Machine-learning estimates, not calculations

ML-hybrid DFT (HSE06) gives Si on O's site next to interstitial H in anatase TiO2 (I41/amd) an E_bind (neutral defects, positive means attraction) of 0.96 eV.

estimated hybrid DFT (HSE06) predicts that the complex formed by a substitutional Lu impurity at the Ga site and a substitutional Lu impurity at the Ga site (Lu_Ga–Lu_Ga) in IGZO (P2/m) (alloy in an ordered configuration) has an E_bind (EF = Ev + Eg/2, positive means attraction) of 0.03 eV.

surrogate hybrid DFT (HSE06) predicts that the complex formed by a substitutional Mn impurity at the Ga site and the Cu interstitial (Mn_Ga–Cuᵢ) in wurtzite gallium(III) nitride (P6₃mc) (remark: shallow levels aren't counted) has a (0/+) defect level above the top of the valence band of 1.39 eV.

estimated DFT (r2SCAN) predicts that Zn-vacancy-assisted migration of Zn-site Ge in zinc(II) sulfide (F-43m) (zinc-blende, 2- charge state) has a migration barrier of 1.73 eV.

ML-DFT (r2SCAN) predicts that Pd diffusing interstitially in gallia (C2/m) (β-phase, 2+ charge state) has a migration barrier of 0.79 eV.

estimated hybrid DFT (HSE06) gives B on Al's site next to Na on Al's site in wurtzite AlN (P63mc) an E_bind (B_Al× + Na_Al′ → (B_Al–Na_Al)′, positive means attraction) of 0.82 eV.

surrogate DFT (r2SCAN) gives W migration by the interstitial mechanism in SiC (P63mc) (4H, charge +1) a migration barrier of 2.04 eV.

ML-estimated DFT (r2SCAN) gives N-vacancy-assisted migration of N-site As in zirconium mononitride (Fm-3m) (rock-salt) a migration barrier of 3.71 eV.

ML-predicted hybrid DFT (HSE06) predicts that Ca on Zr's site next to W on Zr's site in monoclinic ZrO2 (P21/c) (remark: shallow levels aren't counted) has a (2+/3+) defect level above the top of the valence band of 0.21 eV.

estimated hybrid DFT (HSE06) predicts that the complex formed by a substitutional Na impurity at the Mo site and the H interstitial (Na_Mo–Hᵢ) in 2H-molybdenum(IV) sulfide (P6₃/mmc) has an E_bind (Na_Mo′′′ + Hᵢ• → (Na_Mo–Hᵢ)′′, positive means attraction) of 1.89 eV.

ML-estimated hybrid DFT (HSE06) gives the complex formed by a substitutional K impurity at the Si site and the F interstitial (K_Si–Fᵢ) in alpha-quartz silicon dioxide (P3₂21) an E_bind (K_Si• + Fᵢ× → (K_Si–Fᵢ)•, positive means attraction) of 2.18 eV.

ML-predicted hybrid DFT (HSE06) predicts that the complex formed by a substitutional Ta impurity at the In site and the N interstitial (Ta_In–Nᵢ) in cubic indium sesquioxide (remark: shallow levels aren't counted) has a (+/2+) defect level below the bottom of the conduction band of 1.48 eV.